ML estimates (not simulated directly):

| compound | theory | remark | work of separation [J/m²] |
|---|---|---|---|
| film of I4/mcm TiSb2 (110) on P63/mmc WSe2 (0001), lattice match 2 | ML-r2SCAN+rVV10 | this method failed a lab check | 0.3 |